crystal	functional	remark	result
In$_{0.1875}$Al$_{0.125}$Ga$_{0.6875}$As$_{0.8125}$P$_{0.1875}$/GaAs heterostructure, coherently strained to (001)-oriented GaAs	ML-HSE06 with spin–orbit coupling	this method failed a lab check	conduction band offset E$_c$(GaAs) − E$_c$(In$_{0.1875}$Al$_{0.125}$Ga$_{0.6875}$As$_{0.8125}$P$_{0.1875}$) 0.0 eV
Hg$_{0.125}$Mg$_{0.875}$Se$_{0.25}$Te$_{0.75}$/InSb heterostructure, coherently strained to (110)-oriented MgTe	ML-HSE06 with spin–orbit coupling	this method failed a lab check	conduction band offset E$_c$(InSb) − E$_c$(Hg$_{0.125}$Mg$_{0.875}$Se$_{0.25}$Te$_{0.75}$) -0.6 eV
Al0.3125Ga0.6875Sb/In0.625Al0.375As on GaSb(110)	ML-HSE06 with spin–orbit coupling	this method failed a lab check	conduction band offset E$_c$(In$_{0.625}$Al$_{0.375}$As) − E$_c$(Al$_{0.3125}$Ga$_{0.6875}$Sb) -0.9 eV
Al$_x$Ga$_{1-x}$Sb (x = 0.6875)/Al$_x$Ga$_{1-x}$Sb (x = 0.75) heterostructure, coherently strained to (110)-oriented In$_{0.423}$Ga$_{0.577}$As	ML-HSE06 with spin–orbit coupling	this method failed a lab check	conduction band offset E$_c$(Al$_{0.75}$Ga$_{0.25}$Sb) − E$_c$(Al$_{0.6875}$Ga$_{0.3125}$Sb) 0.0 eV
AlP$_{1-x}$Sb$_x$ (x = 0.875)/AlAs$_{1-x}$Sb$_x$ (x = 0.8125) heterostructure, coherently strained to (001)-oriented GaSb	ML-HSE06 with spin–orbit coupling	this method failed a lab check	conduction band offset E$_c$(AlAs$_{0.1875}$Sb$_{0.8125}$) − E$_c$(AlP$_{0.125}$Sb$_{0.875}$) 0.0 eV
GaAs$_{1-x}$Sb$_x$ (x = 0.625)/In$_{0.4375}$Ga$_{0.5625}$As$_{0.5625}$P$_{0.4375}$ heterostructure, coherently strained to (001)-oriented InP	ML-HSE06 with spin–orbit coupling	this method failed a lab check	conduction band offset E$_c$(In$_{0.4375}$Ga$_{0.5625}$As$_{0.5625}$P$_{0.4375}$) − E$_c$(GaAs$_{0.375}$Sb$_{0.625}$) -0.3 eV
GaAs/Al$_{0.375}$Ga$_{0.625}$As$_{0.9375}$P$_{0.0625}$ heterostructure, coherently strained to (001)-oriented GaAs	ML-HSE06 with spin–orbit coupling	this method failed a lab check	conduction band offset E$_c$(Al$_{0.375}$Ga$_{0.625}$As$_{0.9375}$P$_{0.0625}$) − E$_c$(GaAs) 0.3 eV
In0.5Ga0.5As0.9375P0.0625/In0.75Ga0.25As0.25P0.75 on GaAs(001)	ML-HSE06 with spin–orbit coupling	this method failed a lab check	conduction band offset E$_c$(In$_{0.75}$Ga$_{0.25}$As$_{0.25}$P$_{0.75}$) − E$_c$(In$_{0.5}$Ga$_{0.5}$As$_{0.9375}$P$_{0.0625}$) 0.1 eV
ZnSe0.4375Te0.5625/Al0.125Ga0.875As0.5625Sb0.4375 on ZnS0.375Te0.625(110)	ML-HSE06 with spin–orbit coupling	this method failed a lab check	conduction band offset E$_c$(Al$_{0.125}$Ga$_{0.875}$As$_{0.5625}$Sb$_{0.4375}$) − E$_c$(ZnSe$_{0.4375}$Te$_{0.5625}$) -0.3 eV
In$_{0.9375}$Ga$_{0.0625}$As$_{0.875}$Sb$_{0.125}$/MgSe$_{1-x}$Te$_x$ (x = 0.1875) heterostructure, coherently strained to (001)-oriented AlAs$_{0.875}$Sb$_{0.125}$	ML-HSE06 with spin–orbit coupling	this method failed a lab check	conduction band offset E$_c$(MgSe$_{0.8125}$Te$_{0.1875}$) − E$_c$(In$_{0.9375}$Ga$_{0.0625}$As$_{0.875}$Sb$_{0.125}$) 1.1 eV
Si$_{1-x}$Ge$_x$ (x = 0.21875)/Ge$_{1-x}$Sn$_x$ (x = 0.0625) heterostructure, coherently strained to (001)-oriented Ge	ML-HSE06 with spin–orbit coupling	this method failed a lab check	conduction band offset E$_c$(Ge$_{0.9375}$Sn$_{0.0625}$) − E$_c$(Si$_{0.78125}$Ge$_{0.21875}$) 0.6 eV
AlP/Al$_x$Ga$_{1-x}$As (x = 0.75) heterostructure, coherently strained to (001)-oriented In$_{0.0625}$Al$_{0.9375}$P	ML-HSE06 with spin–orbit coupling	this method failed a lab check	conduction band offset E$_c$(Al$_{0.75}$Ga$_{0.25}$As) − E$_c$(AlP) 0.3 eV